Learned estimates of DFT results for real and hypothetical materials.

* GaMoSr2O6 (I4/m): ML-r2SCAN shifted to the HSE06 gap refractive index at 589 nm (E ⊥ c) 2.30
* Ba6Sr3Cd2HgGe6O18 (P-3m1): ML-r2SCAN shifted to the HSE06 gap refractive index at 589 nm (E ⊥ c) 2.26
* RaRb4As2 (R-3m): ML-r2SCAN shifted to the HSE06 gap refractive index at 589 nm (E ⊥ c) 2.86
* PdTaP3O12 (R3c): ML-r2SCAN shifted to the HSE06 gap refractive index at 589 nm (E ⊥ c) 2.11
* MoMnZnO6 (P-31c): ML-r2SCAN+U shifted to the HSE06 gap refractive index at 589 nm (E ⊥ c) 2.77
* RhSiSbO6 (P-31c): ML-r2SCAN shifted to the HSE06 gap refractive index at 589 nm (E ⊥ c) 2.25
* PtPb2Cl6 (P-31m): ML-r2SCAN shifted to the HSE06 gap+SOC refractive index at 589 nm (E ⊥ c) 2.25
* CsKSrO2 (I4mm): ML-r2SCAN shifted to the HSE06 gap refractive index at 589 nm (E ⊥ c) 1.82
* Ga2Ba4NaB8O18Br3 (P42nm): ML-r2SCAN shifted to the HSE06 gap refractive index at 589 nm (E ⊥ c) 1.73
* TlVNiAgF8 (P4mm): ML-r2SCAN+U shifted to the HSE06 gap refractive index at 589 nm (E ⊥ c) 1.67
* GdCeH2Br4 (P-6m2): ML-r2SCAN+rVV10 shifted to the HSE06 gap refractive index at 589 nm (E ⊥ c) 1.96
* AlIn2As3 (I-4m2): ML-r2SCAN+rVV10 shifted to the HSE06 gap refractive index at 589 nm (E ⊥ c) 3.64
* Mo2Mn3CaBa4O15 (R-3): ML-r2SCAN+U shifted to the HSE06 gap refractive index at 589 nm (E ⊥ c) 2.82
* YAlAs2O8 (I-4m2): ML-r2SCAN shifted to the HSE06 gap refractive index at 589 nm (E ⊥ c) 1.80
* Sc2LiSbO6 (R3): ML-r2SCAN shifted to the HSE06 gap refractive index at 589 nm (E ⊥ c) 1.96
* Bi2Ni2HfMg (I-42d): ML-r2SCAN shifted to the HSE06 gap+SOC refractive index at 589 nm (E ⊥ c) 4.13